In place of calculations or measurements, all entries below give a machine-learned model's estimate of what the named method would yield. Some random noise has been added.

The value we adopt for the surrogate r²SCAN segregation energy per dopant atom of Fe at an interstitial site in the interfacial region of lanthanum monogermanide/SiGe (100) (remark: an idealized interface) is about -1.3 eV.
For In on the Si sublattice placed at the europium disilicide (ThSi2 type)-on-SiGe (100) interface (remark: an idealized interface), the dopant segregation energy expected from surrogate r²SCAN is -0.70 eV.
For the Pt interstitial at the interface between Er$_{5}$Si$_{3}$ and silicon (100) (remark: an idealized interface), we find the surrogate r²SCAN segregation energy (dopant energy at the best interface site minus that inside the semiconductor) to be -3.5 eV.
According to surrogate r²SCAN, the segregation energy per atom (most stable interface position minus a position inside the semiconductor) for the Hf$_{3}$Si$_{2}$/germanium (111) heterointerface hosting one In atom in place of a host Ge atom (remark: an idealized interface) equals -1.1 eV.
We report the surrogate r²SCAN segregation energy (minimum dopant energy over interface sites minus its energy within the semiconductor) for an extra Cr atom between lattice sites where a-Al$_{0.9}$Mg$_{0.1}$O$_{1.45}$ meets SiGe (100) (remark: an idealized interface; a learned potential made the glass) as -0.4 eV.
Next is an interface between aluminum and silicon (111) containing a single Sb atom replacing Si (remark: an idealized interface), where surrogate r²SCAN puts the segregation energy per dopant atom at about -0.8 eV.
The interface segregation energy (referenced to the dopant inside the semiconductor, negative if the best interface site attracts it) for a substitutional Al atom at the buried interface of NbPt$_{2}$-covered silicon (111) (remark: an idealized interface), according to surrogate r²SCAN, is -2.11 eV.
The segregation energy (minimum dopant energy over interface sites minus its energy within the semiconductor) for an extra Co atom between lattice sites at an interface site in the nickel monoaluminide/germanium (110) stack (remark: an idealized interface), according to surrogate r²SCAN, is -2.47 eV.
The table lists the surrogate r²SCAN interface segregation energy for the cadmium/silicon (110) interface with substitutional Sb (remark: an idealized interface) as about -0.8 eV.
In this work, the bulk-to-interface segregation energy for the RhBi (relaxed from COD 9008914)/silicon (100) heterointerface hosting substitutional Sb (remark: an idealized interface) at the surrogate r²SCAN level is about -0.7 eV.
Within the surrogate r²SCAN approximation, the bulk-to-interface segregation energy for an interface between ZrCr$_{2}$ (relaxed from COD 1524738) and silicon (100) containing the Sc_i defect (remark: an idealized interface) takes the value about -2.4 eV.
The surrogate r²SCAN value of the interfacial segregation energy for the N_i defect at the interface of silicon (111) with an overlayer of CaAl$_{2}$ (remark: an idealized interface) is -2.7 eV.
In surrogate r²SCAN, the best-site segregation energy associated with substitutional Se at the plane of contact between CaGe and SiGe (100) (remark: an idealized interface) is -1.5 eV.
Based on surrogate r²SCAN, the dopant segregation energy for the vanadium disilicide/silicon (110) interface with interstitial Fe (remark: an idealized interface) is estimated at -2.5 eV.
